Surrogate-model predictions

compound; functional; remark; work of separation [J m⁻²]
MgSe₂(110) covered by NdAlO₃(112̄0); estimated r²SCAN+rVV10; -; 0.9
Cu3Au(111) on ZnO(10−10) (wurtzite structure); estimated r²SCAN+rVV10; this method failed a lab check: a work of adhesion's change between two substrates; 1.54
Fm-3m ErAs(100) on I-42d ZnSnSb2(100); estimated r²SCAN+rVV10; this method failed a lab check: work of separation; 0.52
P213 CoSi(110) on Fm-3m LiI(100); estimated r²SCAN+rVV10; this method failed a lab check: work of separation; 0.34
TiN(100) covered by Ti₃O(0001); estimated r²SCAN+rVV10; -; 3.16
YCuS₂(100) covered by InTe(100); estimated r²SCAN+rVV10; this method failed a lab check: work of separation; 0.55
Fd-3m MgAl2O4(100) on P4/nmm AgLaOS(102); estimated r²SCAN+rVV10; -; 1.74
Fm-3m CaF2(110) on Fm-3m LiCl(100); estimated r²SCAN+rVV10; -; 0.46
Pb(111)/scheelite-structured CaWO₄(001); estimated r²SCAN+rVV10; this method failed a lab check: a work of adhesion's change between two substrates; 0.31
NaN₃(112̄0) covered by YbHg(110); estimated r²SCAN+rVV10; this method failed a lab check: work of separation; 0.82
Fm-3m Rh(111) on P63/mmc Ta2AlC(0001); estimated r²SCAN+rVV10; -; 6.38
BaNb₂O₆(001) covered by ZrTe₃(001); estimated r²SCAN+rVV10; this method failed a lab check: work of separation; 0.38
ThN(100) covered by TiIr₃(100); estimated r²SCAN+rVV10; -; 3.76
Cu₃Au(111)/B-terminated aluminium diboride-structured NbB₂(0001); estimated r²SCAN+rVV10; this method has passed no lab check, and failed one on pairs that react; 3.07
Dy(0001) covered by HfMo₂(111); estimated r²SCAN+rVV10; -; 3.69
Cu₂CdSnTe₄(001) covered by AgGaSe₂(101); estimated r²SCAN+rVV10; -; 0.38